# A fitted model's guesses for possibly hypothetical materials

compound & symmetry & case & theory & remark & result \\
\hline
PuAg$_2$O$_3$ & #14 & (100) slab & ML-r2SCAN & - & ionization potential 5.07 eV \\
YCdInS4 & Imma & In migration by the vacancy mechanism, charge: 2, path: the easiest & ML-r2SCAN+rVV10 on a learned potential's paths & - & migration barrier 1.03 eV \\
Tl$_2$Mg$_3$P$_6$Se & #122 & Pb$_{Tl}$ & ML-r2SCAN with HSE06 band edges & further charges may be stable & transition level above valence band (0/-1) 1.41 eV \\
AlSc$_2$N$_3$ & #36 & - & ML-G0W0 with spin-orbit coupling & - & estimated band gap 3.46 eV \\
Rh$_2$Mg$_3$Sr$_4$ & #12 & - & ML-r2SCAN & - & energy of formation -0.22 eV per atom \\
PdBi$_2$/monolayer MoSSe (Se side down) contact & - & - & ML-r2SCAN+rVV10 with HSE06 band edges & this method failed a lab check & electron barrier 0.51 eV \\
Lu2CdSe4 & Fd-3m & - & ML-r2SCAN and r2SCAN+rVV10 & - & electronic permittivity 6.58 \\
P42/mnm GeO2(100) on Immm CsS(011), fit 3 & - & - & ML-r2SCAN+rVV10 & this method failed a lab check & work of separation 0.35 J/m² \\
Ti-ended Ti$_2$AlN(0001) with a Hf(0001) overlayer & - & - & ML-r2SCAN+rVV10 & this method failed a lab check & work of separation 4.40 J/m² \\
MgRh on Si(111) & - & - & ML-r2SCAN with HSE06 band edges & this method failed a lab check & electron barrier 0.58 eV \\
glassy Pb$_{0.8}$Te$_{0.12}$Ba$_{0.08}$O$_x$ & - & - & ML-r2SCAN+rVV10 & a learned potential made the glass & formation energy -1.35 eV/atom \\
BaGeTeO$_6$ & #188 & Mn$_{Ge}$ & ML-DD-RSH-CAM & further charges may be stable & transition level above valence band (0/-1) 4.28 eV \\